# Machine-learning estimates for real and hypothetical materials (not first-principles results)

1. amorphous Al52Ge48 oxide: ML-DFT (r2SCAN) (remark: a learned potential made the glass) static k value 8.3
2. Ra2CaUO6 in Fm-3m: ML-DFT (r2SCAN) effective mass of holes 2.38 m_e
3. V2CSi in P6_3/mmc: ML-DFT (r2SCAN) shear modulus of elasticity 139 GPa
4. Ca2Al2SnO6(OH)2 in I-42m, (110) facet: ML-r2SCAN+rVV10 E_surf 1.36 J/m^2
5. AlTaO4 (aluminium tantalate) in Pbcn, F-for-O substitution: an ML model of the study of a defect (r2SCAN, against HSE06's band edges, with one trapped carrier's self-interaction removed) (remark: further charges may be stable) ΔHf of the defect at EF = E_VBM + Eg/2 in its most favorable growth limit -1.09 eV
6. glassy calcium-phosphorus (17 at.% Ca and 83 at.% P): ML-DFT (r2SCAN) (remark: a learned potential made the glass) gravimetric density 3.11 g/cm³
7. RbBSe3 in P21/c, Si on Se's site: ML-hybrid DFT (HSE06) (remark: further charges may be stable) (0/1-) acceptor level above the valence band 1.50 eV
8. K2AgAs2 in Cmcm, (100) surface: ML-r2SCAN+rVV10 E_surf 0.37 J/m^2
9. Ba2Sc6Ge17P24Se12 in P2_1: ML-r2SCAN+rVV10 shear modulus of elasticity 28.3 GPa
10. β-AlxIn1−xGaO3 (x = 0.5)/β-AlInxGa1−xO3 (x = 0.5) heterostructure grown on β-Ga2O3(010): an ML model of a dielectric-dependent hybrid + SOC (remark: this method failed a lab check) valence band offset (β-Al0.5In0.5GaO3 relative to β-AlIn0.5Ga0.5O3) 0.26 eV
11. YNi2Zn5 in P2/m: ML-r2SCAN, quasi-harmonic to first order r²SCAN orientation-averaged coefficient of linear thermal expansion at 300 K 15.4 10⁻⁶/K
12. kieserite (MgSO4·H2O): ML-DFT (r2SCAN) CBM effective mass 0.52 m_e
13. glassy In17.4Sn15.6Si3.3O63.8: ML-r2SCAN+rVV10 (remark: a learned potential made the glass) energy of formation -1.88 eV per atom
14. amorphous HfO2 covered by AlZn: ML-DFT (r2SCAN) (remark: a learned potential made the glass; this method failed a lab check) effective metal work function 3.49 eV
15. BeAl3N3S in Pmn2_1: ML-HSEsol static dielectric constant ε0 8.4
16. NaCe2Se4 in I-42d, (211) facet: an ML model of the study of adsorption in HSE06+D4 (starting from r2SCAN's structures) HSE06+D4 adsorption energy of nitrogen 0.76 eV
17. KBa2Fe5Ge4O19 in Cm: ML-hybrid DFT (HSE06) predicted energy band gap 0.85 eV
18. SrGeS2 in P2_1/c, temperature: 300: ML-r2SCAN+rVV10 r2SCAN-BTE orientationally averaged lattice thermal conductivity at 300 K in the isotopically pure limit 2.26 W m⁻¹ K⁻¹
19. ordered Ga0.5Al1.5O3 in R-3, Mg-for-Ga substitution: ML-DD-RSH-CAM (remark: further charges may be stable) (0/1-) acceptor level above the valence band 2.18 eV
20. Ti2NS2 in P-3m1: ML-DFT (r2SCAN) predicted energy band gap 0.00 eV
21. RhSbTe4 in P2/m: ML-DFT (r2SCAN) bulk elastic modulus 34.8 GPa
22. Hf3Zr8Zn9Ru4 in P4/mmm: ML-DFT (r2SCAN) predicted energy band gap 0.00 eV
23. GeSe(100)/ZnSe(110) heterostructure: ML-r2SCAN+rVV10 with HSE06 band edges valence band offset (GeSe relative to ZnSe) 1.15 eV
24. Na3NpPu2Te6 in C2/m: ML-r2SCAN+rVV10 CBM effective mass 13.6 m_e